Estimates from a network trained on simulations for real and hypothetical materials (not calculations):

## a-Ta0.54B0.37Sn0.09O2.08
ML-r2SCAN+rVV10 results
remark: a learned potential made the glass
Young's modulus: 76 GPa

## amorphous silicon aluminum oxynitride (Si0.83Al0.17O0.766N0.766)
ML-r2SCAN+rVV10 results
remark: a learned potential made the glass
Young's modulus: 170 GPa

## a-Te0.39Pb0.38Nb0.23O1.73
ML-r2SCAN+rVV10 results
remark: a learned potential made the glass
Young's modulus: 38 GPa

## amorphous aluminum lead lanthanum silicon oxynitride (Al0.69Pb0.15La0.1Si0.06O1.307N0.098)
ML-r2SCAN+rVV10 results
remark: a learned potential made the glass
Young's modulus: 101 GPa

## a-Ta0.69Hf0.24Sc0.07O2.31
ML-r2SCAN+rVV10 results
remark: a learned potential made the glass
Young's modulus: 104 GPa

## a-Se0.8P0.13Ge0.07
ML-r2SCAN+rVV10 results
remark: a learned potential made the glass
Young's modulus: 13 GPa

## Co0.62P0.14W0.13Ca0.11 metallic glass
ML-r²SCAN results
remark: a learned potential made the glass; the modulus is about 15% above a fully relaxed glass's
Young's modulus: 124 GPa

## a-Hf0.7Ti0.2Zr0.1Ox
ML-r2SCAN+rVV10 results
remark: a learned potential made the glass
Young's modulus: 145 GPa